Properties predicted by machine learning for materials that may not exist (not first-principles results):

tetragonal ScTaCo$_{2}$ in P4/mmm by ML-r2SCAN meta-GGA => rigidity modulus 81 GPa
bilayer ZrTiTe6 by ML-r2SCAN+rVV10 (remark: this method failed a lab check) => work of separation W$_{sep}$ 0.36 J/m²
BaAg2SnS4 in I222, (100) surface by ML-r2SCAN meta-GGA => surface energy σ 0.3 J/m²
triclinic Cs$_{6}$Bi$_{4}$O$_{9}$(11$\bar{1}$) surface in P$\bar{1}$ by ML-DFT (PBEsol) => surface energy σ 0.2 J/m²
tetragonal Ni$_{3}$Ge(101) surface in I4/mcm by ML-r2SCAN meta-GGA => H adsorption energy (r2SCAN) -0.9 eV
orthorhombic K$_{2}$MgS$_{2}$ in Ibam by ML-r2SCAN+rVV10 => predicted band gap 3.5 eV
monoclinic KFeAlH$_{6}$ in P2$_{1}$/c by ML-r2SCAN meta-GGA => B$_{0}$ 32 GPa
Fe (110)/RuO$_{2}$ (101) stack by ML-r2SCAN+rVV10 (remark: this method failed a lab check) => W$_{sep}$ 3.6 J/m²
tetragonal La$_{5}$Au$_{4}$Ga in P4/mmm by ML-r2SCAN meta-GGA => predicted band gap 0.0 eV
Re (0001)/Ti-terminated Ti$_{2}$AlC (0001) stack by ML-r2SCAN+rVV10 (remark: this method failed a lab check) => W$_{sep}$ 5.5 J/m²
tetragonal MoSi$_{2}$ (110)/double perovskite Ca$_{3}$WO$_{6}$ (001) by ML-r2SCAN+rVV10 with HSE06 band edges (remark: this method failed a lab check) => n-SBH 0.9 eV
Al$_{0.5}$Dy$_{0.5}$O$_{1.29}$N$_{0.14}$ on Ge$_{7}$Sn by ML-r2SCAN with hybrid band edges (remark: a learned potential made the glass; this method failed a lab check; 4f levels left out) => conduction band offset (CBO, Al$_{0.5}$Dy$_{0.5}$O$_{1.29}$N$_{0.14}$ relative to Ge$_{7}$Sn) 3.0 eV
amorphous Mg2Y2O5 on InP by ML-r2SCAN with hybrid band edges (remark: a learned potential made the glass; this method failed a lab check) => conduction band offset (CBO, Mg$_{2}$Y$_{2}$O$_{5}$ relative to InP) 2.3 eV
Nb$_{3}$Rh/InAlAs$_{2}$ (001) contact by ML-r2SCAN meta-GGA => interfacial energy 0.6 J/m²
amorphous Zn79Ba21 oxide by ML-r2SCAN+rVV10 (remark: a learned potential made the glass) => modulus of elasticity 64 GPa
orthorhombic Sc$_{2}$Pd$_{5}$In(100) surface in Pbam by ML-r2SCAN meta-GGA => surface energy σ 1.5 J/m²
Zn3MoN4 in I-42m by ML-r2SCAN meta-GGA => total (electronic + ionic) dielectric constant 14
triclinic CoHgGeS$_{4}$ in P$\bar{1}$ by ML-r2SCAN+rVV10 => hole effective mass 2.5 mₑ
bilayer BiSe$_{2}$O$_{5}$(OH) by ML-r2SCAN+rVV10 (remark: this method failed a lab check) => work of separation W$_{sep}$ 0.30 J/m²
AgAuS3 in P21/c, (010) surface, from the bulk band edges by ML-HSE06 hybrid DFT => valence band maximum below the vacuum level 5.8 eV
tetragonal K$_{2}$HgTe$_{2}$ in I$\bar{4}$2d by ML-GW (G0W0@r2SCAN) => predicted band gap 1.9 eV
monoclinic K$_{3}$NbO$_{4}$ in C2/c, point defect V$_{\mathrm{K}}$ by ML-r2SCAN with HSE06 band edges (remark: further charges may be stable) => acceptor level (0/-) above E$_{v}$ 1.5 eV
monoclinic BaHf$_{2}$Ti$_{4}$O$_{13}$ in C2/m by ML-r2SCANh (remark: without LO-TO splitting) => highest-frequency Γ mode without LO–TO splitting 841 cm^-1
PdSnGe in I-4m2 by ML-r2SCAN meta-GGA => predicted band gap 0.0 eV